Estimates for ideal, clean interfaces

Compound  Method  Remark  Work of separation [J/m²]
AgGaS2(110) on top of Ga2Te5(101)  ML-r²SCAN+rVV10  -  0.8
ZrSi2(010) on top of Li3NbO4(100)  ML-r²SCAN+rVV10  this method failed a lab check: work of separation  1.4